Machine-learning estimates, not calculations

film of monoclinic HfSe3(001) on cubic Bi4Si3O12(110) | ML-r²SCAN+rVV10 | work of separation 0.24 J/m²